Output of a DFT surrogate.

MgTa2N3 (space group P63/mcm), interstitial H / an ML model of the study of a defect (r²SCAN, against HSE06's band edges) (remark: further charges may be stable) / E_f(defect) at E_F = (E_V + E_C)/2 for the most favorable chemical potentials 2.82 eV
CoMn4O8 (space group C2/m) / ML-HSE / estimated electronic band gap 1.85 eV
Ra5Sb3F (space group I4/mcm), migration of the F vacancy, ion charge: -1, path: the easiest / ML-r²SCAN+rVV10 on a learned potential's paths / migration barrier 2.09 eV
CaFe2Ge4Rh7 (space group P4/nmm) / ML-r²SCAN / ω_p 2.61 eV
PbTiO3/SrHf0.5Sn0.5O3 (substrate: Sr0.5Pb0.5SnO3(001)) / an ML model of a dielectric-dependent hybrid + spin-orbit coupling (remark: this method failed a lab check) / conduction band offset E_c(SrHf0.5Sn0.5O3) − E_c(PbTiO3) 2.83 eV
Ag4GeO4 (space group P42/n), (111) surface, from the bulk band edges / ML-HSE / ionization potential (IP) 6.39 eV
a-Cu0.53Zr0.3Au0.12Si0.05 / ML-r²SCAN (remark: a learned potential made the glass) / density ρ 9.02 g/cm3
P4/mmm NbIr(101) on P63/mmc BaAgSb(0001), fit 2 / ML-r²SCAN+rVV10 (remark: this method failed a lab check) / interfacial work of separation 0.93 J/m²
Ga4B8As12Se (space group P1) / ML-r²SCAN+rVV10 / compression modulus 105 GPa
La3ZrGa3Cu35Sn (space group I-4) / ML-r²SCAN / formation energy -0.13 eV atom⁻¹
Fe6Mn2B (space group Fm-3m), (110)-oriented surface / ML-r²SCAN / electron work function 4.22 eV
Zr3RhSe (space group Cmcm), (010)-oriented surface / ML-r²SCAN / electron work function 3.83 eV